# Learned estimates of DFT results for known or invented materials (not simulated directly)

Calculations on NbCo4Si (F-43m, cubic) with ML-r2SCAN yield an absorption cross section per particle volume (C_abs/V) for a small sphere immersed in water, 700 to 1350 nm of 3.35 μm²/μm³.
With ML-r2SCAN, we obtain for MgTiPt2Sn2 (P-3m1, trigonal) an absorption cross section per particle volume (C_abs/V) for a small sphere immersed in water, 700 to 1350 nm of 5.81 μm²/μm³.